Properties predicted by machine learning for materials that may not exist

We ran ML-DFT-r2SCAN on NiPdSn2 [No. 121] and found that its magnetization is 0.024 T.
When Rb3KTl2Cl6 [No. 12] is calculated with ML-r²SCAN+rVV10 shifted to the HSE06 gap, the n(589 nm) is 1.75.
When the (11-20) surface of Pu2PON [P3m1] is calculated with ML-DFT-r2SCAN, the mean of the two principal surface stresses (tension positive) is 0.56 N/m.
When BaInSi2Ge [No. 44] is calculated with ML-DFT-r2SCAN, the sound velocity v_T (shear mode) is 2.34 km/s.
When Rb2SnBr3Cl [No. 71] is calculated with ML-r²SCAN+rVV10 shifted to the HSE06 gap, the threshold energy for direct absorption of 10 per micrometer is 2.45 eV.
We ran ML-r²SCAN+rVV10 on lithium peroxide [No. 71] and found that its valence band DOS mass is 4.0 m₀.
When Mn2In8Cu5Ag2Te20 [I4/mmm] is calculated with ML-DFT-r2SCAN, the lowest free-carrier plasma energy is 1.31 eV.
We ran ML-r²SCAN+rVV10 on Ba12Pt5N [No. 12] and found that its lowest free-carrier plasma energy is 1.64 eV.
We ran ML-DFT-r2SCAN on Ba5La5Al12In8 [Pm] and found that its σ_abs/V for a small spherical nanoparticle in water at λ = 400–700 nm is 13.8 μm²/μm³.
We ran ML-r²SCAN+rVV10 on Ge15WAs8S12 [No. 1] and found that its E is 46.9 GPa.
When CsIr(SeO4)2 [No. 2] is calculated with ML-DFT-HSE06, the ρ_calc is 5.05 g cm⁻³.
When PrRhGe [No. 194] is calculated with ML-DFT-r2SCAN, the imaginary dielectric function ε_2 (interband only) at 1.5 eV is 18.9.
When Sr2Fe13Cu13 [No. 226] is calculated with ML-DFT-r2SCAN, the elastic constant C12 is 85 GPa.
When MgInSn8Rh2 [I4/mcm] is calculated with ML-DFT-r2SCAN, the vibrational free energy at 100 K is 12.9 meV per atom.
We ran ML-DFT-r2SCAN on CaYbMnTlO4 [R-3m] (at 300 K) and found that its heat-capacity-weighted mean anharmonic linewidth relative to frequency (%) is 3.51.
We ran ML-DFT-HSE06 on Rb2SiSe3 [C2/m] and found that its predicted minimum direct band gap is 3.13 eV.
When AgS2NO8 [No. 12] is calculated with ML-DFT-HSE06, the predicted direct band gap with SOC is 3.35 eV.
We ran ML-DFT-r2SCAN on Y2Ga4RhAu3 [No. 162] and found that its elastic constant C44 is 39.8 GPa.
We ran ML-r²SCAN+rVV10 with HSE06 band edges on a Cl(Se) center in tin(IV) selenide [No. 14] (remark: further charges may be stable) and found that its E_CBM - E(+1/0) is 0.80 eV.
We ran ML-DFT-r2SCAN on K3Sr7La7Bi8O32 [Pm] and found that its energy spacing of the two uppermost valence bands is 0.253 eV.
We ran ML-DFT-r2SCAN on Sc5La3 [No. 31] and found that its sound velocity v_T (shear mode) is 2.25 km/s.
We ran ML-DFT-r2SCAN on BaCoRu [No. 74] and found that its bulk modulus under hydrostatic loading is 66 GPa.
When RbCsZn2As2 [No. 143] is calculated with ML-r²SCAN+rVV10 shifted to the HSE06 gap, the index of refraction at 589 nm for light polarized perpendicular to the c-axis is 3.50.
We ran ML-DFT-r2SCAN on Na2(SbO3)F [No. 62] and found that its ρ_calc is 4.32 g cm⁻³.